Surrogate-model predictions

Crystal	Method	Work of separation [J m⁻²]
F-43m BP(110) on Pnma CaZrO3(100)	ML-estimated r2SCAN+rVV10	1.8